* rhombohedral As6Ge6HgSe12 in R-3m: ML-vdW-DF-cx formation energy -0.15 eV/atom
* orthorhombic AlO5ScSr2 in Ima2, V_Al center: ML-r2SCAN with HSE06 band edges (remark: further charges may be stable) transition level above valence band (0/-1) 1.26 eV
* tetragonal strontium tungsten oxide in I41/a, Na_Sr center, under the most favorable growth conditions for the defect: ML-r2SCAN with HSE06 band edges (remark: further charges may be stable) formation energy with Fermi level in mid gap 0.13 eV
* PbZrI6 in P-31c, (10-12) surface, from the bulk band edges: ML-r2SCAN+rVV10 ionization potential 6.43 eV
* TiNiBi in Pmma: ML-r2SCAN+rVV10 predicted band gap 0.00 eV
* tetragonal AuHfPd2Ti2Zn2 in P-4m2: ML-r2SCAN bulk modulus 152 GPa
* amorphous SiO2/HfO2 gate stack with 75% Na–25% Nd oxide dipole layer: ML-r2SCAN (remark: a learned potential made the glass; this method failed a lab check; the HfO2 is largely crystalline) threshold shift -1.378 V
* HoGa2 in P6/mmm, Ga and Ho on each other's sites, charge: 0: ML-r2SCAN energy to exchange two nearby atoms 4.75 eV